Estimated by a model fitted to DFT

formula  space group  case  functional  remark  result
rock-salt MgO  -  S_O-S_O pair  ML-HSE06  -  binding energy (positive if they attract) (S_O(+1) + S_O(+2) → S_O–S_O(+3)) 1.22 eV
zircon, ZrSiO4  -  Ge interstitial, q = +4  ML-predicted r2SCAN  -  diffusion barrier 1.05 eV
InGaZnO4  P2/m  Zn replacing a Ga atom beside Al replacing a Zn atom, an ordered alloy  surrogate HSE06  shallow levels aren't counted  location of ε(+1/0) above the valence band edge 0.27 eV
zincite (ZnO)  -  C_Zn-Cl_O complex  surrogate HSE06  -  neutral complex dissociation energy 1 eV
silicon  -  Pd at a site normally held by Si directly beside Pt at a site normally held by Si  ML-HSE06  shallow levels aren't counted  -1/-2 level relative to the VBM 1.05 eV
BN  F-43m  Zr on B's site next to interstitial Cu  surrogate HSE06  shallow levels aren't counted  -1/-2 charge-state transition energy above the VBM 5.75 eV
bulk 2H-MoS2  -  V_Mo vacancy paired with a Cr interstitial  ML-HSE06  -  binding energy of the complex formed via v_Mo(-2) + Cr_i(0) → v_Mo–Cr_i(-2) 3.22 eV
4H-SiC  -  Bi_C-Mg_Si pair  ML-predicted HSE06  shallow levels aren't counted  +1/0 thermodynamic level below the CBM 2.26 eV
monoclinic Ga2O3  -  Sn substituting for Ga directly beside Y on the Ga sublattice  estimated HSE06  -  binding energy (positive if they attract) (Fermi level at the host's own trapped hole's level) -0.03 eV
zinc-blende InP  F-43m  nearest-neighbor pair of interstitial Cu and substitutional W on the In sublattice  surrogate HSE06  -  reaction energy gain for W_In(+1) + Cu_i(+1) → W_In–Cu_i(+2) 0.02 eV
monoclinic HfO2  -  1NN complex of O at a site normally held by Hf with Te at a site normally held by O  surrogate HSE06  shallow levels aren't counted  ε(0/-1) above the valence band maximum 3.27 eV
diamond-cubic germanium  -  diffusion of Ge-site vanadium via Ge vacancies, charge state 0  estimated DFT (r2SCAN)  -  migration barrier 1.34 eV
cubic Y2O3  Ia-3  nearest-neighbor pair of interstitial Mn and substitutional F on the O sublattice  ML-estimated HSE06  -  complex binding energy, F_O(+1) + Mn_i(+1) → F_O–Mn_i(+2) -0.18 eV
wurtzite AlN  -  Sb on Al's site next to interstitial Mn  surrogate HSE06  -  defect-pair binding energy for Sb_Al(-2) + Mn_i(0) → Sb_Al–Mn_i(-2) 1.27 eV
Al2O3  C2/m  interstitial chromium diffusion, θ-phase, charge +2  ML-predicted r2SCAN  -  migration barrier 0.83 eV
ZrO2  P42/nmc  Zn in interstitial configuration carrying total charge +2, tetragonal  estimated r2SCAN  -  energy barrier for diffusion (excluding formation) 1.73 eV
alpha-quartz SiO2  P3221  extra, interstitial Cu atom next to a Na atom at an interstitial site  estimated HSE06  -  fixed-charge binding energy (q = +3) -1.44 eV
cubic Sc2O3  -  S_O-F_i pair  estimated HSE06  -  binding energy evaluated at mid-gap 0.46 eV
Cu  Fm-3m  substitutional Li on the Cu sublattice diffusing with a Cu vacancy, fcc  ML-predicted r2SCAN  -  kinetic barrier to long-range diffusion 0.67 eV
c-In2O3  -  Zn atom occupying an In lattice site complexed with an interstitial vanadium atom  ML-predicted HSE  -  binding energy (isolated defects minus complex) for Zn_In[−1] + vanadium_i[+3] ⇌ (Zn_In-vanadium_i)[+2] 2.03 eV
SrTiO3  I4/mcm  N interstitial [+1], tetragonal  estimated r2SCAN  -  migration barrier 1.28 eV
β-Si3N4  -  As_Si-Ge_Si pair  ML-HSE06  shallow levels aren't counted  transition level for -1/-3 relative to the VBM 5.04 eV
SnO  P4/nmm  Ta migration by the interstitial mechanism, tetragonal, charge +3  surrogate r2SCAN  -  diffusion barrier 1.19 eV
zinc-blende ZnS  -  single H interstitial immediately neighbouring the O interstitial  ML-predicted HSE06  shallow levels aren't counted  transition level above valence band (+1/-1) 1.35 eV